Ba2Sb(001) surface (Pnma) by ML-r²SCAN+rVV10 → work function φ 2.2 eV
Lu2SnS(100) surface (I41/amd) by ML-r²SCAN+rVV10 → work function φ 3.9 eV
Mg2ZnGa8(113) surface (P4/mmm) by ML-DFT (r2SCAN) → work function φ 4.1 eV
VRh3Bi12(10-11) surface (R-3) by ML-r²SCAN+rVV10 → work function φ 4.3 eV